Q: What does ML-r2SCAN meta-GGA give for Hf1 Mo1 N2 [Pnma]?
A: The K0 is 305 GPa.

Task: estimate the ML-r2SCAN with hybrid band edges result for Ca₀.₉Al₀.₁O₁.₀₅ on silicon (remark: a learned potential made the glass; this method failed a lab check).
Answer: conduction band offset (CBO, barrier for electrons) 1.27 eV

Task: estimate the ML-r2SCAN+rVV10 result for a-Ti₀.₈₉Hf₀.₁₁O₂ (remark: a learned potential made the glass).
Answer: formation energy per atom (E_form) -3.35 eV/atom

Task: estimate the ML-r2SCAN+D3 result for a-Ga₅₁Te₄₉ (remark: a learned potential made the glass).
Answer: formation energy per atom (ΔEf) -0.38 eV/atom

Q: What does ML-r2SCAN+rVV10 with HSE06 band edges give for a film of tetragonal molybdenum dioxide (001) on cubic rubidium chloride (100) (remark: this method failed a lab check)?
A: The n-type barrier height is 2.11 eV.

Task: estimate the ML-r2SCAN with HSE06 band edges result for Oᵢ in Ca3 Ga2 O6 [I4/mmm] (under the most favorable growth conditions for the defect) (remark: further charges may be stable).
Answer: defect formation enthalpy with the Fermi energy at midgap 0.70 eV

Task: estimate the ML-r2SCAN meta-GGA result for Nb12 O33 Ta1 Tl1 [Pmmm].
Answer: K0 68 GPa

Task: estimate the ML-HSE06 hybrid DFT result for N_Se in Ag1 As1 Ga2 Se2 [I4̄m2] (remark: further charges may be stable).
Answer: acceptor ionization energy (-1/0) 0.29 eV

Task: estimate the ML-r2SCAN meta-GGA result for Va_Sr⁰ in Cs1 O3 Sb1 Sr1 [P3] (in the strontium-rich limit).
Answer: defect formation enthalpy ΔHf 7.95 eV

Q: What does ML-r2SCAN meta-GGA give for In1 Ta1 Ti2 [Cmcm]?
A: The formation energy per atom is -0.15 eV/atom.

Q: What does ML-r2SCAN meta-GGA give for Cu1 Nb1 Se2 [P6₃mc]?
A: The estimated bandgap is 0.00 eV.

Q: What does ML-r2SCAN meta-GGA give for B1 H2 N1 O1 [P2₁2₁2₁]?
A: The K0 is 90 GPa.

Q: What does ML-r2SCAN meta-GGA give for the (0001) surface of CdLa4Si3O13 [P-3]?
A: The E_vac − E_VBM is 5.66 eV.

Q: What does an ML model of a dielectric-dependent hybrid+SOC give for the interface of β-Al₀.₅In₀.₂₅Ga₁.₂₅O₃ with β-(AlₓGa₁₋ₓ)₂O₃ (x = 0.75), (001) orientation, at the in-plane lattice constant of β-Ga₂O₃ (remark: this method failed a lab check)?
A: The band offset CBM(β-Al₁.₅Ga₀.₅O₃) − CBM(β-Al₀.₅In₀.₂₅Ga₁.₂₅O₃) is 1.07 eV.

Q: What does ML-r2SCAN meta-GGA give for Y6Zn25In3Fe2 [P-3m1]?
A: The estimated bandgap is 0.00 eV.

Q: What does ML-r2SCAN meta-GGA give for amorphous Mg44Te38La18 oxide (remark: a learned potential made the glass)?
A: The formation energy per atom (ΔEf) is -2.38 eV/atom.

Q: What does ML-r2SCAN meta-GGA give for Lu8Ti4O19 [P21/c]?
A: The electron effective mass m* is 8.9 m0.

Task: estimate the ML-r2SCAN with HSE06 band edges result for a ZrPd₃/germanium(001) Schottky contact (remark: this method failed a lab check).
Answer: n-type barrier height 0.56 eV

Task: estimate the ML-r2SCAN meta-GGA result for a (100) slab of Ca1 Pt4 Sn12 [Im3̄].
Answer: E_vac − EF 4.25 eV

Task: estimate the ML-r2SCAN+rVV10 result for Pm-3m ScAl3(100) on Pnma InSbS3(001) (remark: this method failed a lab check).
Answer: work of separation (WoS) 1.30 J/m²

Q: What does ML-r2SCAN+U give for Ca4 H16 Ni2 Sr1 Yb1 [Pca2₁]?
A: The hole effective mass is 17.2 m0.

Q: What does ML-r2SCAN meta-GGA give for C4 Hf8 P1 [R3̄m]?
A: The ωp is 2.58 eV.

Task: estimate the ML-r2SCAN+rVV10 with HSE06 band edges result for F-43m GaSb(100) on Pnma SrH2(100), fit 2.
Answer: band offset VBM(GaSb) − VBM(SrH₂) 2.54 eV

Q: What does ML-r2SCAN meta-GGA give for Au2 Pt1 Y1 [I4̄m2]?
A: The formation energy per atom is -0.84 eV/atom.